Estimates for ideal, clean interfaces

| Compound | Functional | Remark | Work of separation W_sep [J/m²] |
|---|---|---|---|
| YGe3(010) on a niobium(111) substrate | ML-predicted r2SCAN+rVV10 | - | 4.13 |
| Ta4AlC3(0001) on a CaGa4O7(100) substrate | ML-predicted r2SCAN+rVV10 | this method failed a lab check: work of separation | 3.17 |
| Pt6Si5(001) on a SnF3(111) substrate | ML-predicted r2SCAN+rVV10 | this method failed a lab check: work of separation | 0.79 |
| ZrIr3(100) on a HfMo2(100) substrate | ML-predicted r2SCAN+rVV10 | - | 6.12 |
| indium arsenide (110) on a scandium tantalate (110) substrate | ML-predicted r2SCAN+rVV10 | - | 0.47 |
| bismuth selenide (0001) on an iron diphosphide (001) substrate | ML-predicted r2SCAN+rVV10 | - | 0.83 |
| MgAu(111) on a NbPd3(101) substrate | ML-predicted r2SCAN+rVV10 | - | 3.23 |
| C2/m Al2O3(100) on I-4 InPS4(100) | ML-predicted r2SCAN+rVV10 | - | 0.24 |
| PtCoO2(0001) on a silver gallium sulfide (103) substrate | ML-predicted r2SCAN+rVV10 | this method failed a lab check: work of separation | 3.39 |
| bismuth ruthenate (100) on a dicobalt silicide (001) substrate | ML-predicted r2SCAN+rVV10 | - | 2.22 |
| PtCoO2(01-12) on a zirconium tritelluride (001) substrate | ML-predicted r2SCAN+rVV10 | - | 0.87 |
| dizirconium silicide (101) on a SrGa4(103) substrate | ML-predicted r2SCAN+rVV10 | - | 2.32 |
| diniobium carbide (100) on a trigonal silica(10-10) substrate | ML-predicted r2SCAN+rVV10 | this method failed a lab check: work of separation | 3.18 |
| platinum digermanide (010) on a Ta5B6(111) substrate | ML-predicted r2SCAN+rVV10 | - | 2.89 |
| Ti2GaN(10-11) on a magnesium diboride (10-10) substrate | ML-predicted r2SCAN+rVV10 | - | 3.63 |
| Fm-3m Au(111) on Fm-3m TbAs(100) | ML-predicted r2SCAN+rVV10 | - | 1.57 |